Al0.9375In0.0625As/Ga0.9375In0.0625As heterojunction grown on GaSb(110)
functional: ML-HSE06+SOC
remark: this method failed a lab check
CBO (second layer relative to the first layer): -0.83 eV

Si/Ga0.5Al0.5As heterojunction grown on Si0.25Ge0.75(001)
functional: ML-HSE06+SOC
remark: this method failed a lab check
CBO (second layer relative to the first layer): 0.85 eV

In0.6875Ga0.3125P/Si0.125Ge0.875 on InP(001)
functional: ML-HSE06+SOC
remark: this method failed a lab check
CBO (second layer relative to the first layer): -0.20 eV

AlAs/InP heterojunction grown on GaAs(001)
functional: ML-HSE06+SOC
remark: this method failed a lab check
CBO (second layer relative to the first layer): -0.30 eV

InP0.625As0.375/GaSb0.875As0.125 heterojunction grown on GaP0.4375Sb0.5625(001)
functional: ML-HSE06+SOC
remark: this method failed a lab check
CBO (second layer relative to the first layer): 0.63 eV

In0.25Al0.1875Ga0.5625N/In0.3125Al0.1875Ga0.5N on GaN(0001)
functional: ML-HSE06+SOC
remark: this method failed a lab check
CBO (second layer relative to the first layer): -0.17 eV

GaAs/Si heterojunction grown on GaAs(001)
functional: ML-HSE06+SOC
remark: this method failed a lab check
CBO (second layer relative to the first layer): -0.62 eV

GaAs/In0.25Al0.75As0.5Sb0.5 heterojunction grown on In0.4375Ga0.5625P(001)
functional: ML-HSE06+SOC
remark: this method failed a lab check
CBO (second layer relative to the first layer): 0.03 eV

AlP0.25As0.75/In0.0625Al0.9375As0.9375P0.0625 heterojunction grown on GaAs0.875P0.125(001)
functional: ML-HSE06+SOC
remark: this method failed a lab check
CBO (second layer relative to the first layer): 0.09 eV

GaSb0.5625As0.4375/Ga0.375In0.625As heterojunction grown on GaAs(001)
functional: ML-HSE06+SOC
remark: this method failed a lab check
CBO (second layer relative to the first layer): -0.65 eV

AlSb/Al0.125In0.875As heterojunction grown on InP(001)
functional: ML-HSE06+SOC
remark: this method failed a lab check
CBO (second layer relative to the first layer): -0.88 eV

In0.5Al0.1875Ga0.3125As/Zn0.25Mg0.75S0.8125Te0.1875 heterojunction grown on AlAs0.5Sb0.5(001)
functional: ML-HSE06+SOC
remark: this method failed a lab check
CBO (second layer relative to the first layer): 0.84 eV

Ga0.3125In0.6875As/In0.5Al0.5As0.5P0.5 heterojunction grown on AlAs0.0625P0.9375(001)
functional: ML-HSE06+SOC
remark: this method failed a lab check
CBO (second layer relative to the first layer): 0.42 eV

Ga0.1875In0.8125As/Ga0.6875In0.3125As heterojunction grown on InP(001)
functional: ML-HSE06+SOC
remark: this method failed a lab check
CBO (second layer relative to the first layer): 0.16 eV

Al0.375Ga0.625As0.625P0.375/Ga0.9375Al0.0625As heterojunction grown on GaAs(110)
functional: ML-HSE06+SOC
remark: this method failed a lab check
CBO (second layer relative to the first layer): -0.27 eV

AlP0.5As0.5/Ge heterojunction grown on In0.625Ga0.375As(110)
functional: ML-HSE06+SOC
remark: this method failed a lab check
CBO (second layer relative to the first layer): -0.41 eV